Machine-learning estimates, not calculations

According to surrogate r2SCAN+rVV10, Fd-3m LaRh2(110) on Fm-3m Rh(111) has a work of separation (WoS) of 3.83 J m-2.
At the surrogate r2SCAN+rVV10 level, a film of tetragonal TaO2(110) on orthorhombic Ba2ZnBi2(010) (remark: this method failed a lab check: work of separation) shows a work of separation (WoS) of 0.83 J m-2.
At the surrogate r2SCAN+rVV10 level, a film of rhombohedral KYS2(0001) on orthorhombic RuSb2(101) shows a work of separation (WoS) of 0.33 J m-2.
At the surrogate r2SCAN+rVV10 level, a film of cubic TaIr3(111) on cubic Cs2GeF6(111) (remark: this method failed a lab check: work of separation) shows a work of separation (WoS) of 0.36 J m-2.
According to surrogate r2SCAN+rVV10, a film of rhombohedral PdCoO2(01-12) on tetragonal AgInS2(110) (remark: this method failed a lab check: work of separation) has a work of separation (WoS) of 0.8 J m-2.
According to surrogate r2SCAN+rVV10, a film of trigonal BaMg2Sb2(10-11) on TiO2(100) (P42/mnm) has a work of separation (WoS) of 0.72 J m-2.
According to surrogate r2SCAN+rVV10, P4/mmm MnPt(110) on P63mc InN(11-20) (remark: this method failed a lab check: work of separation) has a work of separation (WoS) of 2.37 J m-2.
According to surrogate r2SCAN+rVV10, Hf(0001) on SiO2(0001) (quartz structure) (remark: this method failed a lab check: a work of adhesion's change between two substrates) has an interfacial cleavage energy of 0.36 J m-2.
At the surrogate r2SCAN+rVV10 level, a film of B2 TbZn(100) on hexagonal close-packed Lu(0001) shows a work of separation (WoS) of 2.67 J m-2.
At the surrogate r2SCAN+rVV10 level, Im-3m Na(110) on Pnma SrHfO3(010) (remark: this method failed a lab check: work of separation) shows a work of separation (WoS) of 0.75 J m-2.
At the surrogate r2SCAN+rVV10 level, a film of face-centered cubic Au(100) on hexagonal Re(10-11) shows a work of separation (WoS) of 3.7 J m-2.
According to surrogate r2SCAN+rVV10, a film of B1 LaBi(100) on trigonal La2O3(0001) (remark: this method failed a lab check: work of separation) has a work of separation (WoS) of 0.96 J m-2.
At the surrogate r2SCAN+rVV10 level, a film of tetragonal MoB(001) on orthorhombic ScGe2(010) shows a work of separation (WoS) of 2.94 J m-2.
According to surrogate r2SCAN+rVV10, a film of rhombohedral perovskite CsGeI3(11-20) on orthorhombic As2O5(100) has a work of separation (WoS) of 0.74 J m-2.
At the surrogate r2SCAN+rVV10 level, a film of tetragonal HfH2(112) on rhombohedral B(01-12) (remark: this method failed a lab check: work of separation) shows a work of separation (WoS) of 3.21 J m-2.
According to surrogate r2SCAN+rVV10, a film of hexagonal NbSe2(0001) on cubic Xe(110) (remark: this method failed a lab check: work of separation) has a work of separation (WoS) of 0.16 J m-2.